- AlLiPd₃Pt₂₆ (No. 65): ML-r²SCAN smallest intraband plasma frequency 4.8 eV
- AuIn₂Pd₅ (No. 55): ML-r²SCAN smallest intraband plasma frequency 4.2 eV
- Ga₃IrMg₂Zn₃ (No. 156): ML-r²SCAN smallest intraband plasma frequency 4.4 eV
- Ca₂Cu₃FeGa₄ (No. 115): ML-r²SCAN smallest intraband plasma frequency 2.4 eV
- Au₂Ga₄LaMo (No. 166): ML-r²SCAN smallest intraband plasma frequency 2.1 eV
- CuMg₅Pd₄ (No. 123): ML-r²SCAN smallest intraband plasma frequency 6.4 eV
- LuP₆Ta₆ (No. 191): ML-r²SCAN smallest intraband plasma frequency 2.6 eV
- AuPd₅Si₂ (No. 71): ML-r²SCAN smallest intraband plasma frequency 4.2 eV
- Ti₂W₂Zn (No. 127): ML-r²SCAN smallest intraband plasma frequency 3.0 eV
- Ni₂PtZr₅ (No. 140): ML-r²SCAN smallest intraband plasma frequency 2.0 eV
- C₈Cr₄Cu₃Te₃V₂ (No. 44): ML-r²SCAN smallest intraband plasma frequency 0.5 eV
- AgFe₄Zr₅ (No. 123): ML-r²SCAN smallest intraband plasma frequency 2.0 eV